{"compound": "amorphous Ca63Ti30Si7 oxynitride with 50% N", "method": "ML-r²SCAN+rVV10", "remark": "a learned potential made the glass", "formation energy [eV/atom]": -2.25}
{"compound": "monolayer Bi2Se3 on IrTe2", "method": "ML-r²SCAN+rVV10 with HSE06 band edges", "remark": "this method failed a lab check", "electron barrier [eV]": -0.40}
{"compound": "amorphous Zr57Si37B6 oxynitride with 35% N", "method": "ML-r²SCAN with HSE06's shift", "remark": "a learned potential made the glass; this method failed a lab check", "estimated Tauc gap [eV]": 3.68}
{"compound": "O6Sc3Y", "space_group": "R-3, rhombohedral", "system": "interstitial O diffusion, ion charge: -2, path: the easiest", "method": "ML-HSE06 on a learned potential's paths", "migration barrier [eV]": 1.19}
{"compound": "Bi2MnInO6", "space_group": "P1", "method": "ML-HSE", "electronic permittivity": 5.51}
{"compound": "paratellurite-type TeO2 (101) covered by Au (001)", "method": "ML-r²SCAN+rVV10 with HSE06 band edges", "electron barrier [eV]": 1.77}
{"compound": "Ag host with Cl solute at T = 450 K", "method": "ML-r²SCAN", "free energy of segregation to grain boundaries [eV]": -0.53}
{"compound": "a-Ag43S35Se22", "method": "ML-r²SCAN+rVV10", "remark": "a learned potential made the glass", "Young's modulus [GPa]": 33.6}
{"compound": "GeNi4Se4", "space_group": "Ibam", "system": "(010) surface", "method": "ML-r²SCAN+rVV10", "work function [eV]": 5.15}
{"compound": "VRh on O-terminated diamond(001)", "method": "ML-r²SCAN", "interface energy [J/m²]": -3.57}
{"compound": "Co (0001)/single-layer arsenene", "method": "ML-r²SCAN+rVV10", "unrelaxed work of separation [J/m²]": 1.54}
{"compound": "InAs/Si1−xGex (x = 0.03125) on a (001) GaSb substrate", "method": "ML-HSE06 with spin–orbit coupling", "remark": "this method failed a lab check", "hole barrier from the first layer into the second [eV]": -0.25}
{"compound": "KMg2Sc2InF12", "space_group": "P21", "method": "ML-r²SCAN", "static dielectric constant": 12.8}
{"compound": "amorphous La75Na25 oxide", "method": "ML-r²SCAN+rVV10", "remark": "a learned potential made the glass", "Young's modulus [GPa]": 65}
{"compound": "Ba2CrO6Sb", "space_group": "Fm-3m, cubic", "system": "temperature: 300 K", "method": "ML-r²SCAN+U", "isotopically pure lattice thermal conductivity [W/(m K)]": 10.1}
{"compound": "Ba2Ru3", "space_group": "Immm, orthorhombic", "method": "ML-PBEsol with spin–orbit coupling", "phonon-limited resistivity at 300 K [μΩ cm]": 39.9}
{"compound": "As6Pt4Sr", "space_group": "C2/c, monoclinic", "method": "ML-r²SCAN+rVV10", "bulk modulus [GPa]": 135}
{"compound": "Li2Mg3Na4Np3Te12", "space_group": "Fdd2, orthorhombic", "method": "ML-r²SCAN", "hole mass [m_e]": 2.25}
{"compound": "LaAlP2O8", "space_group": "P-3m1", "method": "ML-r²SCAN", "formation energy [eV per atom]": -3.03}
{"compound": "As2Cr2K2O9", "space_group": "Pmma, orthorhombic", "method": "ML-r²SCAN+U", "hole mass [m_e]": 7.6}
{"compound": "GdIn3O6", "space_group": "Ibca, orthorhombic", "method": "ML-r²SCAN+U", "shear modulus [GPa]": 58}
{"compound": "AlAu9CoGa", "space_group": "Pmm2, orthorhombic", "system": "(010)-oriented surface", "method": "ML-RPBE", "adsorption energy of H by RPBE [eV]": 0.25}
{"compound": "CoGa3Tm", "space_group": "R-3m, rhombohedral", "method": "ML-r²SCAN", "shear modulus [GPa]": 64}
{"compound": "La0.5Y0.5Al0.5In0.5O3/SrxPb1−xTiO3 (x = 0.5) on a (001) GdScO3 substrate", "method": "an ML model of a dielectric-dependent hybrid with spin–orbit coupling", "remark": "this method failed a lab check", "electron barrier from the first layer into the second [eV]": -2.54}
{"compound": "HfSi–AlGaN2 (000-1) interface", "method": "ML-r²SCAN", "interface energy [J/m²]": 0.50}
{"compound": "P21/m HfTe3(001) on Fm-3m SrO(100)", "method": "ML-r²SCAN+rVV10 with HSE06 band edges", "remark": "this method failed a lab check", "electron barrier [eV]": 3.98}
{"compound": "KTaO3 (100) covered by Co2MnSn (110)", "method": "ML-r²SCAN+rVV10 with HSE06 band edges", "remark": "this method failed a lab check", "electron barrier [eV]": 0.03}
{"compound": "AlHfO6V", "space_group": "Pnc2, orthorhombic", "method": "ML-r²SCAN", "estimated band gap [eV]": 2.03}
{"compound": "Al5Ni6Ti", "space_group": "Immm, orthorhombic", "method": "ML-r²SCAN", "formation energy [eV per atom]": -0.63}
{"compound": "P63mc MgTe(10-10) on I-42d CuGaSe2(103)", "method": "ML-r²SCAN+rVV10 with HSE06 band edges", "valence offset (film less substrate) [eV]": -0.54}
{"compound": "Ta2V2Co4Si7", "space_group": "P4mm", "system": "(101) surface", "method": "an ML model of the study of adsorption in HSE06+D4 (starting from r²SCAN's structures)", "adsorption energy of NH3 by HSE06+D4 [eV]": -1.48}
{"compound": "Tl (0001)/Hf2N2O (0001) (P-3m1)", "method": "ML-r²SCAN+rVV10", "remark": "this method failed a lab check", "work of separation [J/m²]": 0.54}